Compound & Theory & Interface energy [J/m²] \\
\hline
Si (100)/Ti2AlC interface, with segregated As & ML-DFT-r2SCAN & 0.0 \\
4H-SiC (0001)/Sc2Pt interface & ML-DFT-r2SCAN & 1.2 \\
Nb3Sn on Si(001), with segregated Cl & ML-DFT-r2SCAN & 0.4 \\
GaN (10-10)/ScRh interface & ML-DFT-r2SCAN & 0.4 \\